Output of a DFT surrogate for real and hypothetical materials (not calculations):

At the ML-r²SCAN level, non-crystalline Sb₀.₀₄Se₀.₄S₀.₅₆ (remark: a learned potential made the glass) shows a static relative permittivity of 6.6. According to ML-r²SCAN, non-crystalline Ti₀.₅₄Si₀.₁₆Hf₀.₁₅Nb₀.₁₅O₂.₀₇₅ (remark: a learned potential made the glass) has a static relative permittivity of 20. According to ML-r²SCAN, non-crystalline Si₀.₅₆Zr₀.₃₃P₀.₁₁O₂.₀₅₅ (remark: a learned potential made the glass) has a static relative permittivity of 7.3. According to ML-r²SCAN, amorphous Si79Mg21 oxynitride with 39% N (remark: a learned potential made the glass) has a static relative permittivity of 7.1. At the ML-r²SCAN level, non-crystalline Ta₀.₇₆Al₀.₂₄O₂.₂₆ (remark: a learned potential made the glass) shows a static relative permittivity of 15. At the ML-r²SCAN level, non-crystalline Ta₀.₃₃Ge₀.₂₇Zr₀.₂₁Hf₀.₁₉O₂.₁₆₅ (remark: a learned potential made the glass) shows a static relative permittivity of 15. According to ML-r²SCAN, amorphous Ge48Sb3Se32Te17 (remark: a learned potential made the glass) has a static relative permittivity of 25. At the ML-r²SCAN level, non-crystalline SiAlTeOxNy (Si:Al:Te = 51:30:19, O:N = 48:52) (remark: a learned potential made the glass) shows a static relative permittivity of 10. According to ML-r²SCAN, amorphous As13Ge5Se82 (remark: a learned potential made the glass) has a static relative permittivity of 9. According to ML-r²SCAN, non-crystalline Ta₀.₉₇Zr₀.₀₃O₂.₄₈₅ (remark: a learned potential made the glass) has a static relative permittivity of 19. According to ML-r²SCAN, amorphous Hf73Ni27 oxide (remark: a learned potential made the glass) has a static relative permittivity of 19. According to ML-r²SCAN, non-crystalline HfZrSrOxNy (Hf:Zr:Sr = 47:32:21, O:N = 67:33) (remark: a learned potential made the glass) has a static relative permittivity of 21. At the ML-r²SCAN level, amorphous Sn63Zn29In8 oxide (remark: a learned potential made the glass) shows a static relative permittivity of 15. According to ML-r²SCAN, non-crystalline Bi₀.₈₇Ta₀.₁₃O₁.₆₃ (remark: a learned potential made the glass) has a static relative permittivity of 28. At the ML-r²SCAN level, non-crystalline Hf₀.₀₅Te₀.₄S₀.₅₅ (remark: a learned potential made the glass) shows a static relative permittivity of 20. At the ML-r²SCAN level, non-crystalline Pb₀.₅₂Ti₀.₂₅La₀.₁₅W₀.₀₈O₁.₄₈₅ (remark: a learned potential made the glass) shows a static relative permittivity of 22.